Estimates, from a fitted model

For each compound: ML-estimated band-gap energy [eV]; ML-estimated Debye temperature [K]
KTa<sub>0.7</sub>Nb<sub>0.3</sub>O<sub>3</sub>: 3.33 485
EuCu<sub>2</sub>GeSe<sub>2.25</sub>S<sub>1.75</sub>: 2.04 238
SbPSe<sub>3</sub>: 1.53 177
SnCd<sub>4</sub>Se<sub>6</sub>: 1.49 176
Cs<sub>2</sub>GeTe<sub>3</sub>: 1.36 109
Ba<sub>3</sub>La<sub>0.25</sub>Nd<sub>0.75</sub>Nb<sub>3</sub>O<sub>12</sub>: 4.10 381
Ag3Nd2B3O9: 3.07 322
InP0.91Sb0.09: 1.14 288
Cs<sub>4.94</sub>Rb<sub>0.06</sub>As<sub>5</sub>Se<sub>12</sub>: 1.72 125
Li2ZrTeS6: 1.94 286
HSbS<sub>2</sub>O<sub>8</sub>: 4.82 267
Pt<sub>6</sub>Ga<sub>32</sub>S<sub>21</sub>: 1.71 294
CuIn<sub>0.83</sub>Ga<sub>0.17</sub>Se<sub>2</sub>: 1.09 227
Li<sub>0.4</sub>Na<sub>0.6</sub>AsSe<sub>2</sub>: 1.63 195
NiI<sub>1.4</sub>Br<sub>0.6</sub>: 2.04 142
CoMoKO<sub>6</sub>: 1.64 281
K0.8Fe1.6Se1.88Te0.12: 0.57 182
PdK<sub>2</sub>Br<sub>4</sub>I<sub>2</sub>: 1.36 128
Bi2Se0.1Te2.9: 0.19 161
IO: 2.46 148
PbTe<sub>0.3825</sub>W<sub>0.0675</sub>Se<sub>0.35</sub>O<sub>0.2</sub>: 0.42 160
CdSe0.15S0.85 (F-43m): 2.22 206
Fe<sub>3</sub>BaO<sub>13</sub>P<sub>3</sub> (P2<sub>1</sub>/m): 2.41 475
Hf<sub>0.97</sub>Fe<sub>0.03</sub>O<sub>2</sub>: 5.10 472